Machine-learning estimates, not calculations

polar orthorhombic HfO2, interstitial Pd diffusion, +1 charge state
functional: surrogate r2SCAN
migration barrier: 1.78 eV